Properties predicted by machine learning (not simulated directly)

formula & symmetry & theory & interband part of Im ε(ω) at a photon energy of 2 eV \\
\hline
AuRhSnS3 & Cmcm & ML-r2SCAN & 13 \\